Please note that all values here are machine-learned estimates of the indicated method's results, not actual calculations or measurements. Some random noise has been added.

For the best-site segregation energy of an interface between Pt2Sn3 (relaxed from COD 1522860) and Si(111) containing an interstitial Al atom (remark: an idealized interface), ML-predicted r2SCAN meta-GGA yields -2.95 eV.
Modelling a single Ti interstitial at an interface site in the amorphous La2O3/Si(100) stack (remark: an idealized interface; a learned potential made the glass) with ML-predicted r2SCAN meta-GGA, one finds that the interface segregation energy (referenced to the dopant inside the semiconductor, negative if the best interface site attracts it) is -3.0 eV.
Result for Nb(110) on ZrO2(100) (polar orthorhombic hafnia type) with N at a coverage of 0.80 ML where the two meet (remark: this method failed a lab check: a work of adhesion's change between two substrates), ML-predicted r2SCAN+rVV10 level, work of separation after relaxation: about 2.41 J/m^2.
ML-predicted r2SCAN meta-GGA | the Mo3Ge/Si(111) heterointerface hosting P substituting for Si (remark: an idealized interface) | interfacial segregation energy (energy at the preferred interface site, taking the semiconductor interior as zero) | -0.9 eV
ML-predicted r2SCAN meta-GGA predicts the interface segregation energy for Al occupying one Si site at an interface site in the Y2In/SiGe(100) stack (remark: an idealized interface) to be -1.4 eV.
Our ML-predicted r2SCAN meta-GGA estimate of the interface segregation energy (referenced to the dopant inside the semiconductor, negative if the best interface site attracts it) for N substituting for Si at the Si(111) face beneath a layer of PdGa (remark: an idealized interface) is -2.53 eV.
When Al3Sc(111)/anti-CdI2-type Ta2C(0001) with F impurities at 3.7e14 cm⁻² between film and substrate (remark: this method has passed no lab check, and failed one on pairs that react) is treated with ML-predicted r2SCAN+rVV10, the relaxed film-substrate work of separation is 2.3 J/m^2.
As for substitutional Se adjacent to substitutional P in α-Ge, the complex binding energy (energy cost of separating the pair) for neutral pair from neutral constituents with ML-predicted HSE06 hybrid DFT comes out at 0.9 eV.
Turning to a pair made of a Pt interstitial defect and a Zr interstitial defect (Pt$_{\mathrm{i}}$–Zr$_{\mathrm{i}}$) in 2H-molybdenum(IV) sulfide, the ML-predicted HSE06 hybrid DFT binding energy for neutral defects (> 0 is attractive) amounts to 0.51 eV.
Here the solute segregation energy (energy with the dopant at its preferred interface site less that with it in the semiconductor) for Hf at an interstitial site in the interfacial region of ErAu (relaxed from COD 1510124)/SiGe(110) (remark: an idealized interface) is given by ML-predicted r2SCAN meta-GGA as -2.7 eV.
For the Vac(O)–Br(O) center in monoclinic gallium oxide, we find the ML-predicted HSE06 hybrid DFT E_bind (> 0 is attractive) for neutral defects to be -1.0 eV.
The table lists the ML-predicted HSE06 hybrid DFT pair binding energy (energy of the isolated neutral defects minus that of the neutral pair) for a complex of substitutional Ta on the W site and substitutional O on the S site at nearest-neighbour separation in monolayer WS2 as 0.9 eV.
For the segregation energy (minimum dopant energy over interface sites minus its energy within the semiconductor) for interstitial Li located at the Ge(100)/CaSi (CrB type) boundary (remark: an idealized interface), the ML-predicted r2SCAN meta-GGA value is -0.35 eV.
In the ML-predicted r2SCAN meta-GGA description of an overlayer of Ti(0001) on rutile-type ZnF2(100) with 2.7e14 F atoms per square centimetre at the buried interface (remark: not checked against measurements), the relaxed separation energy per unit area is 2.3 J/m^2.
For In(101) deposited over 0.62 ML of O on Mo-terminated cubic perovskite-type SrMoO3(001) (remark: not checked against measurements), the ML-predicted r2SCAN meta-GGA relaxed separation energy per unit area is 0.8 J/m^2.
